Rb4MgMoN4 in No. 23; ML-r²SCAN shifted to the HSE06 gap; estimated absorption onset energy minus bandgap: 0.344 eV
Ra2SrPbSe4 in No. 10; ML-r²SCAN+rVV10 shifted to the HSE06 gap; estimated absorption onset energy minus bandgap: 0.243 eV